Values estimated by a neural network for known or invented materials (not first-principles results)

With ML-r2SCAN+rVV10 with HSE06 band edges, we obtain for Re(0001) on LiCl(001) (rock salt structure) a Schottky barrier Φn of 3.89 eV. Calculations on amorphous zinc indium aluminum oxide (Zn0.7In0.21Al0.09O1.15) with ML-r2SCAN+rVV10 (remark: a learned potential made the glass) yield a formation energy per atom (E_form) of -1.76 eV atom⁻¹.